Estimates for ideal, clean interfaces

crystal, method, separation work [J/m2]
Pm-3m Ni3Ge (111) covered by I-4 Ni3P (100), ML-predicted r2SCAN+rVV10, 3.5
Pm-3m ZrIr3 (111) covered by Fd-3m YIr2 (111), ML-predicted r2SCAN+rVV10, 4.7
Cmcm InBr (010) covered by Fm-3m CaF2 (111), ML-predicted r2SCAN+rVV10, 0.2
F-43m GaP (111)B covered by P2_1/m PbTi3O7 (001), ML-predicted r2SCAN+rVV10, 1.2